Estimates from a network trained on simulations for materials that may not exist

With ML-DFT-r2SCAN, we obtain for a (310) slab of monoclinic Ag1 As2 O6 (space group C2/c, monoclinic) (from the bulk band edges) an IP of 7.8 eV.
Calculations on a (101) slab of triclinic Ba2 O6 Pt1 Pu1 (space group P1, triclinic) (from the bulk band edges) with ML-DFT-r2SCAN yield an IP of 3.3 eV.